This document contains no calculations or measurements, only machine-learned estimates of what each named method would give. Some random noise has been added.

In the case of the nearest-neighbour pair of an interstitial C atom and a single Au atom replacing Ge in SiGe, ordered as zinc blende (the real alloy is random) (remark: all defects neutral), the defect-defect binding energy from ML-estimated HSE06 is 1.1 eV.
The total cluster binding energy that ML-estimated HSE06 assigns to a vacancy whose nearest neighbours include two Te and two As in Ge (Fd-3m) (remark: all defects neutral) is 8.0 eV.
As for the Nb-on-Ge substitution in the first coordination shell of one vanadium atom in an interstitial position in SiGe (remark: all defects neutral), the defect-pair binding energy with ML-estimated HSE06 comes out at 1.8 eV.
For a complex of Zr on the Si sublattice and the F_Si substitutional defect at nearest-neighbour separation in Si (Fd-3m), we find the ML-estimated HSE06 neutral binding energy (referenced to the two isolated neutral defects, positive if pairing is favoured) to be about 3.3 eV.
Density functional theory with ML-estimated HSE06 puts the pair dissociation energy (energy needed to split the neutral pair into isolated neutral defects) for a complex of the Cd-on-Ge substitution and N at a site normally held by Si at nearest-neighbour separation in SiGe, ordered as zinc blende (the real alloy is random) at 2.3 eV.
